# Surrogate-model predictions for known or invented materials (not calculations)

Crystal; Method; Remark; Ec(PbTiO3) - Ec(Ba0.5Pb0.5Zr0.5Hf0.5O3) [eV]
interface of Ba0.5Pb0.5Zr0.5Hf0.5O3 with PbTiO3, coherently strained to (001)-oriented Ba0.5Ca0.5Hf0.75Ge0.25O3; an ML model of a dielectric-dependent hybrid with spin–orbit coupling; this method failed a lab check; -1.22